Machine-learning estimates, not calculations

C migration by the vacancy mechanism in Co (space group P63/mmc) (hcp, on Co's site, paired with a vacancy of Co) was studied in ML-predicted DFT (r2SCAN), where its migration barrier equals 0.92 eV. Diffusion of F-site Si via F vacancies in fluorite-type CaF2 (space group Fm-3m) (q=-2) was studied in ML-estimated DFT (r2SCAN), where its migration barrier equals 2.63 eV. Diffusion of Si-site Ga via Si vacancies in orthorhombic NiSi (space group Pnma) was studied in surrogate DFT (r2SCAN), where its migration barrier equals 1.62 eV. Within ML-hybrid DFT (HSE06), Bi hopping between interstitial positions in rocksalt MgO (space group Fm-3m) (q=+1) is found to have a migration barrier of 1.04 eV. P migration by the vacancy mechanism in HfSiO4 (space group I41/amd) (zircon-type, on O's site, paired with a vacancy of O, charge 0) was studied in ML-predicted DFT (r2SCAN), where its migration barrier equals 3.4 eV. Within estimated DFT (r2SCAN), Co migration by the interstitial mechanism in SiC (space group F-43m) (3C, charge +1) is found to have a migration barrier of 2.77 eV. Ge hopping between interstitial positions in wurtzite ZnO (space group P63mc) (q=0) was studied in ML-predicted DFT (r2SCAN), where its migration barrier equals 0.96 eV. Ti hopping between interstitial positions in wurtzite BeO (space group P63mc) (q=+2) was studied in surrogate DFT (r2SCAN), where its migration barrier equals 1.68 eV. Within ML-predicted DFT (r2SCAN), Ni hopping between interstitial positions in tetragonal ZrO2 (space group P42/nmc) (q=+2) is found to have a migration barrier of 2.4 eV. Within estimated DFT (r2SCAN), Fe hopping between interstitial positions in monoclinic HfO2 (space group P21/c) (q=+3) is found to have a migration barrier of 3.27 eV. As hopping between interstitial positions in cuprite Cu2O (space group Pn-3m) (q=+3) was studied in surrogate hybrid DFT (HSE06), where its migration barrier equals 1.03 eV. Within surrogate DFT (r2SCAN), diffusion of S-site Se via S vacancies in zincblende ZnS (space group F-43m) (q=+2) is found to have a migration barrier of 1.83 eV. S hopping between interstitial positions in orthorhombic YF3 (space group Pnma) (q=+2) was studied in estimated DFT (r2SCAN), where its migration barrier equals 1.34 eV. Within ML-hybrid DFT (HSE06), Ga hopping between interstitial positions in α-quartz GeO2 (space group P3121) (q=-1) is found to have a migration barrier of 1.14 eV. Within estimated hybrid DFT (HSE06), Sr hopping between interstitial positions in bulk 2H-WSe2 (space group P63/mmc) (q=+2) is found to have a migration barrier of 1.5 eV. Within ML-DFT (r2SCAN), diffusion of Mo-site Sr via Mo vacancies in bcc Mo (space group Im-3m) is found to have a migration barrier of 1.78 eV.